Si (111)/Pd interface; ML-r2SCAN meta-GGA; interfacial energy: -4.21 J m⁻²
KAuH2 in Cmcm; ML-HSE06 hybrid DFT; estimated bandgap energy: 1.60 eV
TiAl2Se6 in C2/m; ML-r2SCAN+rVV10; ΔE$_{f}$: -0.93 eV atom⁻¹
Cu3Nb7O19 in C2; ML-r2SCAN+U; bulk modulus B$_{0}$: 177 GPa
P in the Ti matrix (T = 850 K); ML-r2SCAN meta-GGA; free energy of grain boundary segregation: -0.66 eV
Cu3 Dy1 O12 S1 Sb1 Sr2 in P2$_{1}$/c, temp. 300 K; ML-r2SCAN meta-GGA; isotopically pure lattice thermal conductivity: 1.80 W/mK
Dy4 Ni1 S1 Te2 in P2/m; ML-r2SCAN meta-GGA; bulk modulus B$_{0}$: 70 GPa
H13 Li1 Mg4 Ru2 in P6$_{3}$/mmc, (10$\bar{1}$0) facet, from the bulk band edges; ML-r2SCAN meta-GGA; valence band maximum below the vacuum level: 5.29 eV
Ag1 Cd1 Cl6 Sc1 in P$\bar{3}$1c; ML-r2SCAN+rVV10; estimated bandgap energy: 2.94 eV
O3 Pr1 Y1 in P6$_{3}$cm, (11$\bar{2}$0) facet; ML-r2SCAN meta-GGA (remark: 4f levels left out); valence band maximum below the vacuum level: 5.25 eV
amorphous Ga$_{0.14}$Ge$_{0.07}$Sb$_{0.43}$Te$_{0.36}$; ML-r2SCAN+D3 (remark: a learned potential made the glass); energy of formation per atom: -0.06 eV atom⁻¹
Ca4 O3 S9 Sn8 in Pc; ML-r2SCAN meta-GGA; r2SCAN-calculated ε$_{inf}$: 8.6
Al1 Ge1 In1 S4 in Cmcm; ML-r2SCAN meta-GGA; ε$_{s}$: 18.7
Ag5 Fe6 Sn1 in Immm; ML-r2SCAN meta-GGA; plasma frequency ω$_{p}$: 5.21 eV
Rb2TcCl6 in Fm-3m; ML-r2SCAN meta-GGA; modulus of elasticity in shear: 8.2 GPa
Al2 K1 Li1 Te5 Zn1 in P2$_{1}$2$_{1}$2$_{1}$; ML-r2SCAN+rVV10; estimated bandgap energy: 2.18 eV
GaAs0.5625P0.4375/GaAs0.875P0.125 on InP(110); ML-HSE06 + SOC (remark: this method failed a lab check); conduction band step from GaAs$_{0.5625}$P$_{0.4375}$ to GaAs$_{0.875}$P$_{0.125}$: -0.13 eV
Bi2 S2 Te1 in P$\bar{3}$m1; ML-r2SCAN meta-GGA; modulus of elasticity in shear: 14.9 GPa
KLi2YZnCl8 in P1; ML-r2SCAN+rVV10; conduction-band effective mass: 2.06 m_e
amorphous silicon zirconium oxynitride (Zr/(Si+Zr) = 0.16, N/(N+O) = 0.58); ML-r2SCAN+rVV10 (remark: a learned potential made the glass); ΔE$_{form}$: -1.88 eV atom⁻¹
P21/c Ba3P14(010) on I41/a BaWO4(001); ML-r2SCAN+rVV10 (remark: this method failed a lab check); separation work: 0.42 J m⁻²
AlTiV2O6 in R3; ML-r2SCAN+U; modulus of elasticity in shear: 95 GPa
Al1 Ir2 Mo1 in Fm$\bar{3}$m, (331) facet; ML-r2SCAN meta-GGA; workfunction: 4.82 eV
In1 Sb1 in P6$_{3}$mc, interstitial H; an ML model of the study of a defect (r2SCAN+rVV10, against HSE06's band edges) (remark: further charges may be stable); E$_{form}$ (mid-gap Fermi level, growth conditions favoring the defect): 1.80 eV
Nb3 Si1 in Pm$\bar{3}$n, (111) facet; ML-r2SCAN meta-GGA; E$_{surf}$: 2.16 J m⁻²
Ca3NpN4 in I4/mmm; ML-r2SCAN meta-GGA; estimated bandgap energy: 1.34 eV
amorphous Al$_{0.21}$Ge$_{0.09}$Se$_{0.7}$; ML-r2SCAN+rVV10 (remark: a learned potential made the glass); tensile modulus: 20.2 GPa
amorphous Zr$_{0.39}$Ta$_{0.31}$Ti$_{0.3}$; ML-r2SCAN meta-GGA (remark: a learned potential made the glass); dens.: 8.76 g cm⁻³
hexagonal CdSe (11$\bar{2}$0) with a cubic GaP (110) overlayer; ML-r2SCAN+rVV10 with HSE06 band edges; valence band step from CdSe to GaP: 0.50 eV
Au1 F8 Ga1 in P$\bar{1}$; ML-r2SCAN+rVV10; hole mass: 10.6 m_e
H-terminated diamond (110)/Be interface; ML-r2SCAN meta-GGA; interfacial energy: 0.96 J m⁻²
amorphous Si$_{0.83}$Sn$_{0.17}$O$_{2}$; ML-r2SCAN meta-GGA (remark: a learned potential made the glass); total dielectric constant (electronic + ionic): 4.84